A fitted model's guesses for materials that may not exist

We ran ML-r²SCAN on Sr₃Ag₄In₂ in C2/m and found that its bulk modulus B_0 is 40.4 GPa.
When In2Ga3Bi5S15 in C2/m is calculated with ML-r²SCAN+rVV10, the bulk modulus B_0 is 37.2 GPa.
We ran ML-r²SCAN on Sr₃LaHgB₆Rh₈ in Fmmm and found that its bulk modulus B_0 is 138 GPa.
We ran ML-r²SCAN on CeTi7O16 in Cm and found that its bulk modulus B_0 is 176 GPa.
We ran ML-r²SCAN on Sc₅RhPt₂ in Pbam and found that its bulk modulus B_0 is 106 GPa.
We ran ML-r²SCAN on MgNi₂SnGe₂ in Pnma and found that its bulk modulus B_0 is 103 GPa.
We ran ML-r²SCAN+U on Ag₂CaInF₇ in Imma and found that its bulk modulus B_0 is 66 GPa.
When Ca₃Si₆Ni₁₀Te₁₂Pt₂ in Amm2 is calculated with ML-r²SCAN+rVV10, the bulk modulus B_0 is 65 GPa.
We ran ML-r²SCAN+rVV10 on Ca₂Zn₃Te₂Ir in P4/m and found that its bulk modulus B_0 is 57 GPa.
When ZnInSnS₄ in Cmc2₁ is calculated with ML-r²SCAN+rVV10, the bulk modulus B_0 is 56 GPa.
When NaPdAl4As2 in R-3m is calculated with ML-PBEsol, the bulk modulus B_0 is 60 GPa.
When ordered Nb₃In₀.₇₅Ga₀.₂₅ in Pmmm is calculated with ML-r²SCAN, the bulk modulus B_0 is 164 GPa.